Note: every value here is a machine-learned estimate of the named method's result; none was calculated or measured. Some random noise has been added.

Note that the ML-r2SCAN relaxed separation work (lower of the values for leaving the impurity on the film or on the substrate) for tantalum hemicarbide (01-11) covered first with 0.58 ML of Cr and then with niobium(110) (remark: not checked against measurements) is about 4.25 J/m^2.
The binding energy Eb (neutral defects, energy cost of separating the pair) obtained with ML-HSE06 for the Sb(Si)–Cu(i) complex in Si is -0.1 eV.
As for the Sb_Se–Zr_W pair in 2H-WSe2, the binding energy (positive if they attract) (between neutral defects) with ML-HSE06 comes out at 0.1 eV.
Checked the ML-HSE06 binding energy (positive if they attract) (between neutral defects) for a Cl–Fe defect pair (Cl_i–Fe_i) in AlN (aluminum nitride) and got 2.7 eV.
Evaluating the dopant segregation energy (best interface site relative to the semiconductor interior, negative if the interface is preferred) for an extra Hf atom between lattice sites at the boundary between SiGe(001) and a film of Pd2Ge (remark: an idealized interface) with ML-r2SCAN gives -2.3 eV.
Method: ML-r2SCAN; property: dopant segregation energy (positive if the dopant prefers the semiconductor interior to every interface site); structure: an interface between nickel monosilicide and germanium(110) containing Be on the Ge sublattice (remark: an idealized interface); value: -0.8 eV.
The value we adopt for the ML-HSE06 pair binding energy (isolated defects minus complex) for neutral pair from neutral constituents of Br on S's site next to Br on S's site in 2H-MoS2 (P63/mmc) is 0.4 eV.
The ML-r2SCAN prediction for the interface segregation energy of a single Sn atom replacing Si in the interfacial region of rhodium (fcc)/silicon(001) (remark: an idealized interface) is -0.47 eV.
For reference, the ML-r2SCAN work of separation (relaxed separated slabs minus the joined interface, per unit area, with the impurity on its preferred side) for CuPd(110)/lanthanum aluminate (10-14) with 12.3 atoms of C per square nanometre between film and substrate (remark: not checked against measurements) is 0.5 J/m^2.
